Predictions of a model fitted to DFT

Calculations on the Ti2Pd/ZnTe(001) metal-semiconductor junction with ML-r2SCAN with HSE06 band edges (remark: this method failed a lab check) yield an electron barrier of 1.19 eV. With ML-r2SCAN with HSE06 band edges, we obtain for the WB/GaN(0001) metal-semiconductor junction (remark: this method failed a lab check) an electron barrier of 1.36 eV. With ML-r2SCAN with HSE06 band edges, we obtain for the VIr3/CdTe(110) metal-semiconductor junction (remark: this method failed a lab check) an electron barrier of 0.06 eV. With ML-r2SCAN with HSE06 band edges, we obtain for the NbB/AlGaSb2(110) metal-semiconductor junction (remark: this method failed a lab check) an electron barrier of 0.39 eV.